V(110)/single-layer ZrSe2 by ML-r2SCAN+rVV10 => rigid work of separation 2.51 J/m^2
La4PdGa (#15) by ML-r²SCAN => predicted bandgap energy 0.00 eV
Cs5Sb2Pb2Br15 (#4) by ML-r2SCAN+rVV10 => predicted bandgap energy 1.68 eV
Rb2ZnF4 (I41md), at 300 K by ML-r²SCAN => lattice thermal conductivity κ_l in the absence of isotopic disorder 1.54 W m-1 K-1
Ba3Zn3Fe3AgPd3Pt3 (#156) by ML-r²SCAN => predicted bandgap energy 0.00 eV
SnGe9Si6 (F-43m) by ML-r²SCAN => predicted bandgap energy 0.61 eV
Ag (Fm-3m), dilute Nb solute by ML-r²SCAN => ΔH_sol (elemental solute reference) 1.84 eV
AgTaF6 (silver hexafluorotantalate) (#7) by ML-r²SCAN (remark: without LO-TO splitting) => top zone-centre optical mode 704 1/cm
CaFe2O4-type strontium yttrate by ML-HSE => high-frequency relative permittivity 3.66
CaBe2N2 (P-3m1), (0001) surface by ML-r²SCAN => ionization potential (IP) 4.01 eV
MnTaTe4 (#10) by ML-r2SCAN+rVV10, from the Fermi surface => mean plasma energy ħω_p 2.86 eV
Mn on amorphous Al2O3 with 2 O/nm² between them by ML-r²SCAN (remark: a learned potential made the glass) => unrelaxed work of adhesion 2.10 J/m^2
MgHg2Se3 (Imm2), (130) surface by ML-r²SCAN => surface energy per unit area 0.29 J/m^2
NiTaO4 (#13) by ML-HSE => predicted bandgap energy 1.57 eV
amorphous GeSiSbSe (atomic ratio Ge:Si:Sb:Se = 36:16:27:21) by ML-r2SCAN+D3 (remark: a learned potential made the glass) => predicted band gap (tail states excluded) 1.17 eV
SbS (P-3m1) by ML-r2SCAN+rVV10 => predicted bandgap energy 0.00 eV
CuGaF4 (#15) by ML-r²SCAN (remark: without LO-TO splitting) => top zone-centre optical mode 582 1/cm
amorphous GeTe (atomic ratio Ge:Te = 7:93) by ML-r2SCAN+rVV10 (remark: a learned potential made the glass) => energy of formation ΔE_f 0.12 eV/atom
Ba3YSe4 (#65), (010) surface by ML-r2SCAN+rVV10 => vacuum work function 1.83 eV
GeSiS3 (#12) by ML-r2SCAN+rVV10 (remark: without LO-TO splitting) => top zone-centre optical mode 568 1/cm
rhombohedral TeO3(11-20) covered by orthorhombic Ir3Si4(100) by ML-r2SCAN+rVV10 with HSE06 band edges (remark: this method failed a lab check) => n-type Schottky barrier height -0.28 eV
Cd5ZnO6 (C2/m), interstitial Co by an ML model of the study of a defect (r2SCAN, against HSE06's band edges) (remark: further charges may be stable) => E_form (mid-gap Fermi level, growth conditions favoring the defect) -0.61 eV
Ca2Cr5(PO4)6 (P-1) by ML-r2SCAN+rVV10 => bulk elastic modulus 109 GPa
TlMo(PO4)3 (#148), Ag in an interstitial position by an ML model of the study of a defect (r2SCAN, against HSE06's band edges, with one trapped carrier's self-interaction removed) (remark: further charges may be stable) => E_form (mid-gap Fermi level, growth conditions favoring the defect) -0.23 eV
Sr2Re17 (R-3m) by ML-r²SCAN => resistivity ρ at 300 K 127 μΩ cm
cubic Ag(100) deposited on orthorhombic K2PtS2(011) by ML-r2SCAN+rVV10 (remark: this method failed a lab check) => ideal work of separation (W_sep) 0.59 J/m^2
CdAlAsSe (#160), substitutional Ru impurity at the Se site by an ML model of the study of a defect (r2SCAN+rVV10, against HSE06's band edges, with one trapped carrier's self-interaction removed) (remark: further charges may be stable) => E_form (mid-gap Fermi level, growth conditions favoring the defect) 3.07 eV
Cd4Hg2Pd42C21 (#6) by ML-r²SCAN => predicted bandgap energy 0.00 eV
monoclinic InTaO4(010) deposited on rhombohedral MnTiO3(01-12) by ML-r2SCAN+rVV10 with HSE06 band edges => VBO (InTaO4 relative to MnTiO3) -2.01 eV
LiVO2(IO3)2 (#14) by ML-r²SCAN => bulk elastic modulus 31.9 GPa
crystalline Ti3YC4–a-Al2O3 interface by ML-r²SCAN (remark: a learned potential made the glass; this method failed a lab check) => gate electrode EWF 3.55 eV
amorphous SiTeSe (atomic ratio Si:Te:Se = 55:33:12) by an ML model of a learned potential => volumetric mass density 3.80 g cm⁻³